Estimates, from a fitted model

Columns: ML-estimated formation enthalpy [eV/atom]; ML-estimated point of fusion [K]
RhH5 0.10 400
zirconium dibromide -1.54 1167
cesium aluminum hydride -0.31 519
Ba2YCa3O7 -3.28 2223
silver arsenide (P6$_3$/mmc) 0.03 937
BaSb2CuO7 -1.87 1577
Br$_2$S$_5$Sb$_4$ -0.40 720
I$_2$O$_7$ -0.14 465